Surrogate-model predictions

estimated HSE06 gives Mo_Y–Hf_Y in cubic O3Y2 in Ia-3 (remark: shallow levels aren't counted) a (4+/3+) level's depth below the conduction band minimum of 4.08 eV.
estimated HSE06 predicts that Na_i–C_Ge in α-quartz GeO2 in P3121 (remark: shallow levels aren't counted) has a (2+/+) level's depth below the conduction band minimum of 5.22 eV.
ML-predicted HSE06 predicts that N_i–B_Si in 4H-CSi (remark: shallow levels aren't counted) has a (2+/+) level's depth below the conduction band minimum of 2.87 eV.
estimated HSE06 gives Be_i–F_N in wurtzite GaN in P63mc (remark: shallow levels aren't counted) a (2+/0) level's depth below the conduction band minimum of 0.26 eV.
ML-HSE06 gives Mn_i–Ca_Hf in monoclinic HfO2 in P21/c (remark: shallow levels aren't counted) a (2+/+) level's depth below the conduction band minimum of 3.7 eV.
estimated HSE06 gives Te_O–Sc_Hf in HfO4Zr in Pc (ordered alloy structure) (remark: shallow levels aren't counted) a (3+/+) level's depth below the conduction band minimum of 4 eV.
ML-HSE06 predicts that P_Se–F_Se in 2H-Se2W (remark: shallow levels aren't counted) has a (0/-) level's depth below the conduction band minimum of 0.2 eV.